Output of a DFT surrogate for possibly hypothetical materials (not first-principles results):

Calculations on VNb2PO10 [C2/m] with ML-DFT (r2SCAN) (remark: without LO-TO splitting) yield a highest zone-center phonon frequency of 1131 cm⁻¹. With ML-DFT (r2SCAN), we obtain for ScNiGa2 [Cmcm] (remark: without LO-TO splitting) a highest zone-center phonon frequency of 265 cm⁻¹. With ML-DFT (r2SCAN), we obtain for Re3Co20B6 [Fm-3m] (remark: without LO-TO splitting) a highest zone-center phonon frequency of 587 cm⁻¹. Calculations on C4S3N2O6 [P-3m1] with ML-r2SCAN+D4 (remark: without LO-TO splitting) yield a highest zone-center phonon frequency of 2068 cm⁻¹. With ML-r2SCAN+U, we obtain for CoRb3O3 [P6_3/m] (remark: without LO-TO splitting) a highest zone-center phonon frequency of 678 cm⁻¹. Calculations on Ru2MnY6S14 [P3] with ML-DFT (r2SCAN) (remark: without LO-TO splitting) yield a highest zone-center phonon frequency of 380 cm⁻¹. Calculations on Pd24In4Cd2YLa2 [P4mm] with ML-DFT (r2SCAN) (remark: without LO-TO splitting) yield a highest zone-center phonon frequency of 210 cm⁻¹. Calculations on Fe3CuO5 [P-62m] with ML-r2SCANh (remark: without LO-TO splitting) yield a highest zone-center phonon frequency of 731 cm⁻¹. Calculations on WY3O7 [Cmcm] with ML-r2SCAN+U+rVV10 (remark: without LO-TO splitting) yield a highest zone-center phonon frequency of 833 cm⁻¹. Calculations on Sn4Cd4O11 [P1] with ML-r2SCAN+U (remark: without LO-TO splitting) yield a highest zone-center phonon frequency of 676 cm⁻¹. Calculations on CuV [I4/mmm] with ML-DFT (r2SCAN) (remark: without LO-TO splitting) yield a highest zone-center phonon frequency of 287 cm⁻¹. With ML-DFT (r2SCAN), we obtain for LaLi9SrTe3S4 [P4/mmm] (remark: without LO-TO splitting) a highest zone-center phonon frequency of 428 cm⁻¹. With ML-DFT (r2SCAN), we obtain for GaAlO2 [R-3m] (remark: without LO-TO splitting) a highest zone-center phonon frequency of 737 cm⁻¹. Calculations on Zn4As2Se [P4/m] with ML-r2SCAN+rVV10 (remark: without LO-TO splitting) yield a highest zone-center phonon frequency of 260 cm⁻¹. With ML-r2SCANh, we obtain for NbNaS6 [Cmcm] (remark: without LO-TO splitting) a highest zone-center phonon frequency of 547 cm⁻¹. With ML-DFT (r2SCAN), we obtain for Al4BiAg3O12 [Im-3] (remark: without LO-TO splitting) a highest zone-center phonon frequency of 699 cm⁻¹. With ML-r2SCAN+rVV10, we obtain for AgLaCaSe3 [F222] (remark: without LO-TO splitting) a highest zone-center phonon frequency of 205 cm⁻¹. With ML-r2SCAN+U+rVV10, we obtain for MnBaO2Br [Cmcm] (remark: without LO-TO splitting) a highest zone-center phonon frequency of 656 cm⁻¹. With ML-DFT (r2SCAN), we obtain for AuSbS3 [Pnma] (remark: without LO-TO splitting) a highest zone-center phonon frequency of 369 cm⁻¹. With ML-r2SCAN+rVV10, we obtain for Ca3B6Sb3As5 [P2_1/m] (remark: without LO-TO splitting) a highest zone-center phonon frequency of 857 cm⁻¹. Calculations on Ba2HfSe2S2 [I4/mmm] with ML-r2SCAN+rVV10 (remark: without LO-TO splitting) yield a highest zone-center phonon frequency of 342 cm⁻¹. Calculations on AgGa2SbSe2 [I-4m2] with ML-r2SCAN+rVV10 (remark: without LO-TO splitting) yield a highest zone-center phonon frequency of 240 cm⁻¹. Calculations on InPS4 [I4/mmm] with ML-DFT (r2SCAN) (remark: without LO-TO splitting) yield a highest zone-center phonon frequency of 590 cm⁻¹. Calculations on MnFeCoSb [F-43m] with ML-DFT (r2SCAN) (remark: without LO-TO splitting) yield a highest zone-center phonon frequency of 254 cm⁻¹. With ML-r2SCANh, we obtain for HgBeSi2Sb4 [I-4] (remark: without LO-TO splitting) a highest zone-center phonon frequency of 449 cm⁻¹. With ML-r2SCAN+rVV10, we obtain for Ag3LaSe3 [R-3] (remark: without LO-TO splitting) a highest zone-center phonon frequency of 175 cm⁻¹. With ML-DFT (r2SCAN), we obtain for Sn2Zr3Ac3Sr4P3O26 [P-31c] (remark: without LO-TO splitting) a highest zone-center phonon frequency of 948 cm⁻¹. Calculations on Y2NiAlGe5 [Amm2] with ML-DFT (r2SCAN) (remark: without LO-TO splitting) yield a highest zone-center phonon frequency of 325 cm⁻¹. Calculations on Sr2UO2(PO4)2 [P-1] with ML-DFT (r2SCAN) (remark: without LO-TO splitting) yield a highest zone-center phonon frequency of 1131 cm⁻¹. Calculations on Sm2Gd3LuSi3O15 [C2/c] with ML-DFT (r2SCAN) (remark: without LO-TO splitting) yield a highest zone-center phonon frequency of 995 cm⁻¹. Calculations on IrCo8S8 [Fm-3m] with ML-DFT (r2SCAN) (remark: without LO-TO splitting) yield a highest zone-center phonon frequency of 456 cm⁻¹. With ML-DFT (r2SCAN), we obtain for In4Zn35EuSr7 [P6/mmm] (remark: without LO-TO splitting) a highest zone-center phonon frequency of 210 cm⁻¹.